amorphous gallium-antimony-tellurium (17 at.% Ga, 13 at.% Sb and 70 at.% Te) by ML-HSE06 (remark: a learned potential made the glass) => estimated band gap (tail states excluded) 1.28 eV
amorphous gallium-tellurium (22 at.% Ga and 78 at.% Te) by ML-HSE06 (remark: a learned potential made the glass) => estimated band gap (tail states excluded) 1.28 eV
amorphous Si₂₂.₂Y₇.₆Al₆.₅O₅₉.₈N₃.₈ by ML-HSE06 (remark: a learned potential made the glass) => estimated band gap including tail states 5.19 eV
amorphous gallium-germanium-tellurium-selenium (7 at.% Ga, 24 at.% Ge, 29 at.% Te and 40 at.% Se) by ML-HSE06 (remark: a learned potential made the glass) => estimated band gap (tail states excluded) 1.67 eV
amorphous Ta-Al-Si-Ti-O (cation ratio Ta:Al:Si:Ti = 36:29:29:6) by ML-r2SCAN (remark: a learned potential made the glass) => estimated band gap including tail states 3.45 eV
amorphous As54La46 oxynitride with 27% N by ML-HSE06 (remark: a learned potential made the glass) => estimated band gap including tail states 3.72 eV
amorphous Si₁₉.₄Y₁₂.₅Al₈.₅O₃₈.₁N₂₁.₅ by ML-HSE06 (remark: a learned potential made the glass) => estimated band gap including tail states 4.38 eV
amorphous germanium-silicon-tellurium-selenium (24 at.% Ge, 37 at.% Si, 8 at.% Te and 31 at.% Se) by ML-r²SCAN+D3 (remark: a learned potential made the glass) => estimated band gap (tail states excluded) 1.44 eV
amorphous Mg-Si-Sc-O (cation ratio Mg:Si:Sc = 53:39:8) by ML-HSE06 (remark: a learned potential made the glass) => estimated band gap including tail states 5.40 eV
amorphous germanium-tellurium-selenium (24 at.% Ge, 13 at.% Te and 63 at.% Se) by ML-r²SCAN+D3 (remark: a learned potential made the glass) => estimated band gap (tail states excluded) 1.58 eV
amorphous Sc88Mg12 oxide by ML-r2SCAN (remark: a learned potential made the glass) => estimated band gap including tail states 3.93 eV
amorphous Ge-Ti-Al-O (cation ratio Ge:Ti:Al = 44:43:13) by ML-r2SCAN (remark: a learned potential made the glass) => estimated band gap including tail states 3.17 eV